Machine-learning estimates:

1. LaYHf18Ru2Au2 [P1]: ML-r²SCAN reflectance (550 nm) 55.0 %
2. Ba2Ag3Zn2 [C2/m, no. 12]: ML-r²SCAN reflectance (550 nm) 59.9 %
3. La3Mg11IrPd6 [P6_3mc, no. 186]: ML-r²SCAN reflectance (550 nm) 60.6 %
4. LaMg2Ag2 [I4/mmm, no. 139]: ML-r²SCAN reflectance (550 nm) 64.2 %
5. Ba3MgAg2 [P4/mmm, no. 123]: ML-r²SCAN reflectance (550 nm) 39.8 %
6. BaCoTi6 [P4/mmm, no. 123]: ML-r²SCAN reflectance (550 nm) 54.4 %
7. YIn2 [Cmmm, no. 65]: ML-r²SCAN reflectance (550 nm) 61.5 %
8. Ta6Mo5Zn [Immm, no. 71]: ML-r²SCAN reflectance (550 nm) 57.3 %
9. La3Al2ZnPt6 [P4/mmm, no. 123]: ML-r²SCAN reflectance (550 nm) 51.4 %
10. LaBa2Ni4Al [R-3m, no. 166]: ML-r²SCAN reflectance (550 nm) 51.6 %
11. Ti2MnB2 [P-4]: ML-r²SCAN reflectance (550 nm) 52.9 %
12. YCu2 [Fd-3m, no. 227]: ML-r²SCAN reflectance (550 nm) 55.5 %
13. Y2CoZn8 [P4/mmm, no. 123]: ML-r²SCAN reflectance (550 nm) 57.9 %
14. ZrCo2Pt [P4/mmm, no. 123]: ML-r²SCAN reflectance (550 nm) 61.5 %
15. ScRh3Ge2 [P6mm, no. 183]: ML-r²SCAN reflectance (550 nm) 53.3 %
16. Zr3Rh2Ir [P-421m]: ML-r²SCAN reflectance (550 nm) 44.5 %